Calculated results with some random noise added

monoclinic HfO2, H_int^+1 | approximate r2SCAN | migration energy (within the (1 0 0) plane): 0.26 eV
α-Al2O3, Mg in place of one Al atom paired with a N atom occupying an O site | approximate HSE06 | transition level above valence band (0/-1): 1.38 eV